Estimated by a model fitted to DFT

Fm-3m Cu(100) on Cmcm CaTi2O4(021) | ML-predicted r²SCAN+rVV10 | interface separation energy 2.6 J/m²
P4/mmm PdHg(111) on P-3m1 HfS2(0001) | ML-predicted r²SCAN+rVV10 (remark: this method failed a lab check: work of separation) | interface separation energy 0.8 J/m²
TaRu(110) (P4/mmm)/RbLuO$_{2}$(10$\bar{1}$4) (R$\bar{3}$m) stack | ML-predicted r²SCAN+rVV10 (remark: this method failed a lab check: work of separation) | interface separation energy 1.5 J/m²
Im-3m Ta(100) on Fm-3m TaC(100) | ML-predicted r²SCAN+rVV10 | interface separation energy 5.3 J/m²
NbP(001) (I4$_{1}$md)/PdCu$_{3}$(100) (Pm$\bar{3}$m) stack | ML-predicted r²SCAN+rVV10 | interface separation energy 4 J/m²
VP(10$\bar{1}$0) (P6$_{3}$/mmc)/Zn(0001) (P6$_{3}$/mmc) stack | ML-predicted r²SCAN+rVV10 | interface separation energy 1.4 J/m²
RbO(011) (Immm)/SrZrN$_{2}$(10$\bar{1}$4) (R$\bar{3}$m) stack | ML-predicted r²SCAN+rVV10 | interface separation energy 0.4 J/m²
Co$_{2}$FeAl(100) (Fm$\bar{3}$m)/MoS$_{2}$(0001) (R3m) stack | ML-predicted r²SCAN+rVV10 (remark: this method failed a lab check: work of separation) | interface separation energy 2 J/m²
LaMg$_{2}$(100) (Fd$\bar{3}$m)/ScSe(100) (Fm$\bar{3}$m) stack | ML-predicted r²SCAN+rVV10 | interface separation energy 1 J/m²
Pd(110) (Fm$\bar{3}$m)/BeO(10$\bar{1}$0) (P6$_{3}$mc) stack | ML-predicted r²SCAN+rVV10 (remark: this method failed a lab check: work of separation) | interface separation energy 1.1 J/m²
ZrSiSe(001) (P4/nmm)/Ta$_{2}$N(11$\bar{2}$$\bar{1}$) (P$\bar{3}$1m) stack | ML-predicted r²SCAN+rVV10 | interface separation energy 1.5 J/m²
TaB$_{2}$(10$\bar{1}$1) (P6/mmm)/Be(10$\bar{1}$1) (P6$_{3}$/mmc) stack | ML-predicted r²SCAN+rVV10 | interface separation energy 3.1 J/m²
TaSi$_{2}$(10$\bar{1}$0) (P6$_{4}$22)/LaMg(110) (Pm$\bar{3}$m) stack | ML-predicted r²SCAN+rVV10 | interface separation energy 2.9 J/m²
Cs$_{2}$Se$_{3}$(010) (Cmc2$_{1}$)/La$_{2}$O$_{2}$Te(102) (I4/mmm) stack | ML-predicted r²SCAN+rVV10 | interface separation energy 0.4 J/m²
Co(0001) (P6$_{3}$/mmc)/SrTiO$_{3}$(100) (Pm$\bar{3}$m) stack | ML-predicted r²SCAN+rVV10 (remark: this method failed a lab check: work of separation) | interface separation energy 1.4 J/m²
Nb$_{3}$Pt(111) (Pm$\bar{3}$n)/NbAu$_{2}$(10$\bar{1}$0) (P6/mmm) stack | ML-predicted r²SCAN+rVV10 | interface separation energy 4.9 J/m²